Surrogate-model predictions

At the surrogate r²SCAN+rVV10 level, orthorhombic Sr2Nb2O7(010) covered by monoclinic Sr2Ru3O10(100) (remark: this method failed a lab check: work of separation) shows a work of separation of 0.9 J/m².